Estimates, from a fitted model

compound | ML-estimated effective electron mass [m0]
Cu0.2875Be0.8625In1.7Ru0.15O4: 3.1
Li5Te2: 0.41
HgFeLiBr5: 3.5
Ca1.45B1.1Sn0.1125Ti0.3375O4: 8
BiCl (bismuth monochloride): 0.28
Zn2C: 0.17
Cu1.45B1.1Si0.36Ge0.09O4: 17
Cd1.45In0.682Fe0.418Sn0.45O4: 0.26
Pb0.76Sn0.24Se: 0.048
LuYCl6: 1.5
Li0.04Cd1.11In1.7Sn0.15O4: 0.22
monoclinic Na5GeP3 (P2_1/c, no. 14): 0.42
Bi2NaBrO3: 0.61
Zn2Ge: 0.14
Al5In4AgGeS12: 0.55
Mn0.7Hf0.3Sn2Te4: 0.39
Cd1.15In1.7Sn0.075Ge0.075O4: 0.22
Pb0.89Eu0.11Se: 0.072
Co0.89Mg0.11Se: 1.9
ZnSb2Se4 (Fd-3m): 0.35
KLuSe2: 0.54
Sr3FeInO6: 3.5
cubic InAlSb2 (F-43m, no. 216): 0.071
ScLaS9C3: 3.5
Bi2Te3Rh4S6: 0.44
RbHgSb: 0.050
Ga5AgSe8: 0.16
Cu0.69Cd0.46In1.7Sn0.15O4: 0.8
cubic Zn0.95Cd0.05Se (F-43m, no. 216): 0.14
SnI1.88Br0.12: 0.39
In2MnTe2Br4: 0.54
Hg0.9Zn0.1Te: 0.027